Properties predicted by machine learning for possibly hypothetical materials (not calculations).

* La$_2$Sn$_2$O$_7$(100) [Fd$\bar{3}$m] with a MgTe(11$\bar{2}$0) [P6$_3$mc] overlayer: ML-r2SCAN+rVV10 with HSE06 band edges valence-band edge of MgTe above that of La$_2$Sn$_2$O$_7$ 2.14 eV
* BaSiO$_3$(001) [P2$_1$2$_1$2$_1$] with a RbHoSe$_2$(10$\bar{1}$4) [R$\bar{3}$m] overlayer: ML-r2SCAN+rVV10 with HSE06 band edges (remark: 4f levels left out) valence-band edge of RbHoSe$_2$ above that of BaSiO$_3$ 2.66 eV